ML-r2SCAN+rVV10 with HSE06 band edges gives the CdTe(110)/4H SiC(0001)B interface, lattice match 3 a conduction offset (film less substrate) of -1.37 eV.

ML-r2SCAN+rVV10 predicts that Mg3MnTe4S8 (space group P2/m) has a largest atomic moment of 4.1 μB.

ML-r²SCAN predicts that a (0001) slab of LaO9Ru2Sr3 (space group P6_3/mmc) has an estimated gap at face of 0.44 eV.

ML-r2SCAN+rVV10 gives the neutral O vacancy (V(O)) in Bi2O4Sr (space group C2/m) (O-rich chemical potentials) a change of net moment of 0.00 μB.